# Output of a DFT surrogate for real and hypothetical materials (not first-principles results)

Q: What does ML-r2SCAN give for a stack with Sn oxide between amorphous SiO2 and amorphous HfO2 at a coverage of 3.6×10¹⁴ cations/cm² (remark: a learned potential made the glass; this method failed a lab check; the HfO2 is largely crystalline)?
A: The threshold shift is -0.016 V.

Task: estimate the ML-r2SCAN result for Au1 B12 Ba3 Ni3 (No. 129).
Answer: shear modulus 64 GPa

Task: estimate the ML-r2SCAN+rVV10 result for Cs2CdSe3 (Cc).
Answer: electron effective mass 0.49 m_e

Q: What does ML-r2SCAN give for Al1 Cd2 Cs2 In1 Te6 (No. 15) (temperature: 300)?
A: The mean lattice thermal conductivity with one isotope of each element at 300 K by the Boltzmann equation in r2SCAN is 0.249 W/(m K).

Task: estimate the ML-HSE06 result for KTiS2 (R-3m).
Answer: predicted band gap 1.56 eV

Task: estimate the ML-r2SCAN+rVV10 result for NaTl2AsCl6 (R-3).
Answer: hole mass 3.05 m_e

Task: estimate the ML-r2SCAN with HSE06 band edges result for TaC in contact with Ge(110) (remark: this method failed a lab check).
Answer: electron barrier 0.48 eV

Task: estimate the ML-r2SCAN on a learned potential's paths result for Se interstitial migration in Ge1 Mn4 Se8 (No. 216) (path: the easiest).
Answer: migration barrier 0.35 eV